Surrogate-model predictions (not first-principles results).

Q: What does ML-DFT (r2SCAN) give for Y4Ti2Mn3Cu3Mo6 (space group Amm2)?
A: The Young's modulus (Y) is 125 GPa.

Q: What does ML-DFT (r2SCAN) give for LiCaBiN2 (space group Pmmm)?
A: The Young's modulus (Y) is 68 GPa.

Q: What does ML-DFT (r2SCAN) give for LaHgZn2Sb (space group Imm2)?
A: The Young's modulus (Y) is 71 GPa.

Task: estimate the ML-r2SCAN+rVV10 result for (N2H5)4(Mn4O12) (space group P-1).
Answer: Young's modulus (Y) 34.7 GPa

Task: estimate the ML-DFT (r2SCAN) result for Sr2Mg5Zn6Sn4Ir (space group C2/m).
Answer: Young's modulus (Y) 81 GPa

Task: estimate the ML-DFT (r2SCAN) result for Sc4NbS8 (space group R-3m).
Answer: Young's modulus (Y) 93 GPa

Task: estimate the ML-r2SCAN+rVV10 result for KTa8Mo4N16 (space group I-4m2).
Answer: Young's modulus (Y) 313 GPa

Task: estimate the ML-r2SCAN+rVV10 result for SnCl2 (space group R-3m).
Answer: Young's modulus (Y) 20.0 GPa

Task: estimate the ML-DFT (r2SCAN) result for Hf2ReCu (space group C2).
Answer: Young's modulus (Y) 166 GPa

Task: estimate the ML-DFT (r2SCAN) result for Y12Sc12Si8PtAu3 (space group Amm2).
Answer: Young's modulus (Y) 116 GPa

Q: What does ML-DFT (r2SCAN) give for Dy4Hf2Ag3As3O19 (space group P-1)?
A: The Young's modulus (Y) is 155 GPa.

Task: estimate the ML-r2SCAN+rVV10 result for Rb2Mo(SeO3)2 (space group R-3m).
Answer: Young's modulus (Y) 67 GPa

Q: What does ML-DFT (r2SCAN) give for Ba2Sn(NbO4)2 (space group R-3m)?
A: The Young's modulus (Y) is 61 GPa.

Q: What does ML-DFT (r2SCAN) give for Mg5Ga10Cu18Ag27 (space group P4/mmm)?
A: The Young's modulus (Y) is 82 GPa.

Task: estimate the ML-r2SCAN+rVV10 result for RaSr11V24O72 (space group Pm).
Answer: Young's modulus (Y) 71 GPa

Task: estimate the ML-DFT (r2SCAN) result for Fe5Cu3 (space group Cmmm).
Answer: Young's modulus (Y) 156 GPa

Q: What does ML-r2SCAN+U give for CaMo2O7 (space group P2_1/c)?
A: The Young's modulus (Y) is 31.0 GPa.

Task: estimate the ML-DFT-PBEsol result for Cr3AlC (space group Pm-3m).
Answer: Young's modulus (Y) 350 GPa

Q: What does ML-DFT (r2SCAN) give for Pd6BiSe (space group R-3m)?
A: The Young's modulus (Y) is 57 GPa.

Q: What does ML-r2SCAN+U give for RaMnAs2O8 (space group P-3)?
A: The Young's modulus (Y) is 95 GPa.

Task: estimate the ML-DFT-PBEsol result for Y2InThSb2 (space group P63/mmc).
Answer: Young's modulus (Y) 85 GPa

Task: estimate the ML-r2SCAN+rVV10 result for BP (space group P-1).
Answer: Young's modulus (Y) 337 GPa

Q: What does ML-DFT (r2SCAN) give for Rh3Si2 (space group R-3m)?
A: The Young's modulus (Y) is 253 GPa.

Task: estimate the ML-DFT (r2SCAN) result for Sr3MnSn3Bi2Pd9 (space group Cm).
Answer: Young's modulus (Y) 65 GPa

Task: estimate the ML-DFT (r2SCAN) result for LaCoRuGe2 (space group I-4m2).
Answer: Young's modulus (Y) 175 GPa

Q: What does ML-r2SCAN+rVV10 give for Sr5As3Cl (space group P6_3/mcm)?
A: The Young's modulus (Y) is 63 GPa.

Task: estimate the ML-DFT (r2SCAN) result for Ti4MnCo3 (space group P4/mmm).
Answer: Young's modulus (Y) 225 GPa

Task: estimate the ML-r2SCAN+rVV10 result for FrLiAl2Te4 (space group R3m).
Answer: Young's modulus (Y) 32.4 GPa

Q: What does ML-r2SCAN+rVV10 give for Cs2Rb2Na2GaSb3 (space group R3m)?
A: The Young's modulus (Y) is 24.0 GPa.

Task: estimate the ML-DFT (r2SCAN) result for Ga2MoAu (space group P4/mmm).
Answer: Young's modulus (Y) 130 GPa

Q: What does ML-DFT (r2SCAN) give for Ni2PtAl2 (space group P4/mbm)?
A: The Young's modulus (Y) is 188 GPa.

Task: estimate the ML-r2SCAN+U result for Mo3O5 (space group P-1).
Answer: Young's modulus (Y) 236 GPa